{"compound": "amorphous Se₅₁As₂₃Ge₂₃S₃", "method": "ML-r2SCAN+rVV10", "remark": "a learned potential made the glass", "ρ [g cm⁻³]": 4.3}
{"compound": "amorphous Nb₂O₅-HfO₂ (molar ratio 36.1:63.9)", "method": "ML-r2SCAN+rVV10", "remark": "a learned potential made the glass", "ρ [g cm⁻³]": 6.4}
{"compound": "amorphous B₂O₃-GeO₂-MgO-ZrO₂ (molar ratio 28.2:43.6:16.7:11.5)", "method": "ML-r2SCAN+rVV10", "remark": "a learned potential made the glass", "ρ [g cm⁻³]": 3.3}
{"compound": "amorphous HfO₂-ZrO₂-Al₂O₃-Ta₂O₅ (molar ratio 54.7:33.5:6.7:5)", "method": "ML-r2SCAN+rVV10", "remark": "a learned potential made the glass", "ρ [g cm⁻³]": 7.6}
{"compound": "amorphous Bi33Ta31Al21Cu15 oxide", "method": "ML-r2SCAN+rVV10", "remark": "a learned potential made the glass", "ρ [g cm⁻³]": 7.3}
{"compound": "amorphous AlO₀.₇₂N₀.₅₂", "method": "ML-r2SCAN+rVV10", "remark": "a learned potential made the glass", "ρ [g cm⁻³]": 3.1}
{"compound": "amorphous ZrO₂-WO₃ (molar ratio 82:18)", "method": "ML-r2SCAN+rVV10", "remark": "a learned potential made the glass", "ρ [g cm⁻³]": 5.8}
{"compound": "amorphous TeO₂-BaO (molar ratio 62:38)", "method": "ML-r2SCAN+rVV10", "remark": "a learned potential made the glass", "ρ [g cm⁻³]": 5.3}